Machine-learning estimates, not calculations

rhombohedral antimony triiodide (01-12) with a hexagonal chromium antimonide (0001) overlayer was studied in surrogate r2SCAN+rVV10 (remark: this method failed a lab check: work of separation), where its ideal work of separation equals 1.71 J/m2.

I4/mmm MoSi2(001) on P42/mnm MgH2(101) was studied in surrogate r2SCAN+rVV10 (remark: this method failed a lab check: work of separation), where its ideal work of separation equals 1.38 J/m2.